Surrogate-model predictions

Calculations on Re on Hf's site next to W on Hf's site in m-HfO2 with ML-predicted HSE06 yield a binding energy (positive if they attract) (Re_Hf(-1) + W_Hf(0) → Re_Hf–W_Hf(-1)) of 0.36 eV.